# Values estimated by a neural network for known or invented materials (not simulated directly)

Compound; Theory; Interfacial dipole energy [eV]
Pm-3m CsPbBr3(100) on R-3m Ba3As2O8(0001); ML-r2SCAN+rVV10; 2.22
P4/mmm MnPt(001) on Fm-3m PbSe(100), fit 2; ML-r2SCAN+rVV10; 0.71
copper tantalum selenide (110) [P-43m] on a CdZnTe2 (001) [P-4m2] [zincblende (100)] substrate; ML-r2SCAN+rVV10; -0.25
P4/mmm TaRu(111) on Pm-3m CsPbF3(110); ML-r2SCAN+rVV10; 0.63
Pbcn Rh2S3(010) on P-1 Nb2Se9(010); ML-r2SCAN+rVV10; 0.49
magnesium selenide (100) [Fm-3m] on an AlGaAs2 (001) [P-4m2] [zincblende (100)] substrate; ML-r2SCAN+rVV10; -0.78
aluminum (100) [Fm-3m] on an aluminum tantalate (010) [Pbcn] substrate; ML-r2SCAN+rVV10; 0.98
Pm-3m KMgF3(100) on Fm-3m GeTe(110), fit 2; ML-r2SCAN+rVV10; 0.20